Learned estimates of DFT results for materials that may not exist (not simulated directly)

Calculations on NaLiGe$_2$S$_4$ (I$\bar{4}$) with ML-r2SCAN+rVV10 yield a K$_0$ of 32 GPa.
Calculations on the interface of GeSn (3.125% Sn) with Al$_{0.125}$Ga$_{0.875}$As$_{0.6875}$Sb$_{0.3125}$ on In$_{0.4375}$Al$_{0.5625}$As$_{0.375}$P$_{0.625}$(001) with ML-HSE06 with spin–orbit coupling (remark: this method failed a lab check) yield a VBM of the first layer relative to the second layer of 0.3 eV.